Note: every value here is a machine-learned estimate of the named method's result; none was calculated or measured. Some random noise has been added.

Within ML-estimated r2SCAN+rVV10, the film-substrate work of separation (including relaxation, with the impurity remaining on the surface where it is more stable) for an overlayer of Pt(111) on rutile-type RuO2(110) with F at a coverage of 1/2 ML at the buried interface (remark: this method has passed no lab check, and failed one on pairs that react) comes to about 1.6 J/m2.
We report the ML-estimated r2SCAN energy of segregation (dopant at the optimal interface site minus dopant in the semiconductor) for Au at an interstitial site at the buried interface of CoSi-covered Si(111) (remark: an idealized interface) as -2.52 eV.
As for a single Li interstitial at an interface site in the amorphous La0.6Sc0.4O1.5/SiGe(001) stack (remark: an idealized interface; a learned potential made the glass), the best-site segregation energy (interface minus semiconductor interior) with ML-estimated r2SCAN comes out at -1.2 eV.
The defect-defect binding energy obtained with ML-estimated HSE06 for Co at an interstitial site as a nearest neighbour of Nb occupying one N site in orthorhombic Si2N2O (remark: all defects neutral) is about 1.1 eV.
Note that the ML-estimated HSE06 pair binding strength (energy by which the neutral pair lies below its separate neutral constituents) for W on the Si sublattice in the first coordination shell of an interstitial S atom in SiGe, ordered as zinc blende (the real alloy is random) is about 1.9 eV.
ML-estimated r2SCAN | vanadium at an interstitial site at the amorphous Sn0.6Zn0.4O1.6/Si(001) interface (remark: an idealized interface; a learned potential made the glass) | dopant segregation energy | -1.70 eV
If ML-estimated HSE06 is used for the dopant-decorated vacancy GeBe2V in silicon (remark: all defects neutral), the resulting total binding energy is 4.0 eV.
Note on the CuAu(101)-on-B-ended aluminium diboride-type NbB2(0001) interface carrying an amount of Cl equivalent to 0.69 ML (remark: this method has passed no lab check, and failed one on pairs that react): relaxed separation work (lower of the values for leaving the impurity on the film or on the substrate) with ML-estimated r2SCAN+rVV10 is about 1.45 J/m².
Evaluating the interfacial segregation energy (energy at the preferred interface site, taking the semiconductor interior as zero) for Se at a site normally held by Si at the interface that Si(001) forms with Ti2Pd3 (remark: an idealized interface) with ML-estimated r2SCAN gives -1.6 eV.
Turning to a pair of adjacent defects in La2O3 comprising a single Mn interstitial and C at an interstitial site (remark: all defects neutral), the ML-estimated HSE06 binding energy amounts to 4.8 eV.
For the S_i defect at the interface of Si(001) with an overlayer of amorphous Si0.7Ge0.3O2 (remark: an idealized interface; a learned potential made the glass), the interfacial dopant segregation energy expected from ML-estimated r2SCAN is -1.4 eV.
The entry for the Co_i defect attached to a vacancy whose nearest neighbours include four Bi in Ge (Fd-3m) records the ML-estimated HSE06 trapping energy (energy released when the neutral cluster binds one more neutral interstitial) as about 0.8 eV.
In the ML-estimated r2SCAN description of an interface between Re2P and Si(001) containing substitutional In (remark: an idealized interface), the dopant segregation energy (best interface site relative to the semiconductor interior, negative if the interface is preferred) is about -2.37 eV.
For zinc-blende InP containing one Cu atom in an interstitial position and the Zr-on-In substitution as nearest neighbours (remark: all defects neutral), the ML-estimated HSE06 pair binding energy is 0.8 eV.
For reference, the ML-estimated HSE06 neutral-state binding energy for an extra F atom between lattice sites with one vanadium atom in place of a host Ge atom as its nearest neighbour in germanium is 2.6 eV.
With the ML-estimated r2SCAN functional, the segregation energy (final minus initial energy as the dopant leaves the semiconductor interior for the best interface site) for the Te_Si substitutional defect at the buried interface of Sb-covered Si(111) (remark: an idealized interface) works out to -1.7 eV.
